Surrogate-model predictions

| compound | space group | system | theory | remark | result |
|---|---|---|---|---|---|
| tetragonal zirconium dioxide | P4$_{2}$/nmc, tetragonal | Ar diffusing interstitially, q=0 | ML-predicted r²SCAN | - | migration barrier 1.43 eV |
| zinc-blende SiGe | - | O dopant on a Si site complexed with an interstitial Cr atom, ordered alloy | ML-HSE06 | - | E$_{b}$ (energy released on pairing) for Fermi level at the valence band maximum 0.63 eV |
| IGZO | P2/m, monoclinic | Ge dopant on an In site complexed with a W dopant on a Zn site, ordered alloy | ML-predicted HSE06 | shallow levels aren't counted | ε(5+/4+) − E$_{v}$ 1.37 eV |
| monoclinic hafnia | P2$_{1}$/c, monoclinic | diffusion of O-site P via O vacancies, q=+1 | surrogate r²SCAN | - | migration barrier 2.55 eV |
| bixbyite indium(III) oxide | Ia$\bar{3}$, cubic | As dopant on an O site complexed with an As dopant on an O site | ML-HSE06 | shallow levels aren't counted | ε(2+/0) − E$_{v}$ 2.09 eV |
| 4H-silicon carbide | - | O dopant on a C site complexed with a Zr dopant on a Si site | ML-predicted HSE06 | - | E$_{b}$ (energy released on pairing) for $\mathrm{O_{C}}^{×}$ + $\mathrm{Zr_{Si}}^{×}$ → ($\mathrm{O_{C}}$–$\mathrm{Zr_{Si}}$)$^{×}$ 1.67 eV |
| α-Al2O3 | R-3c | Be on Al's site next to Zr on Al's site | ML-HSE06 | - | E$_{b}$ (energy released on pairing) for $\mathrm{Be_{Al}}$′ + $\mathrm{Zr_{Al}}$′ → ($\mathrm{Be_{Al}}$–$\mathrm{Zr_{Al}}$)′′ -0.04 eV |
| beta-silicon nitride | - | Zn dopant on a Si site complexed with a Si vacancy defect | estimated HSE06 | - | E$_{b}$ (energy released on pairing) for $\mathrm{Zn_{Si}}^{×}$ + $\mathrm{Vac_{Si}}^{×}$ → ($\mathrm{Zn_{Si}}$–$\mathrm{Vac_{Si}}$)$^{×}$ 1.8 eV |
| aluminum nitride | - | As dopant on an Al site complexed with a Na dopant on an Al site | ML-estimated HSE06 | - | E$_{b}$ (energy released on pairing) for Fermi level at the valence band maximum 0.24 eV |
| silicon | - | substitutional Sb dopant complexed with a substitutional Zn dopant | ML-estimated HSE06 | shallow levels aren't counted | E$_{c}$ − ε(0/-) 0.85 eV |
| orthorhombic yttrium trifluoride | Pnma, orthorhombic | diffusion of F-site O via F vacancies, q=+2 | ML-estimated HSE06 | - | migration barrier 0.65 eV |
| Ge | Fd-3m | Mn migration by the interstitial mechanism, diamond-cubic, charge +2 | estimated r²SCAN | - | migration barrier 0.48 eV |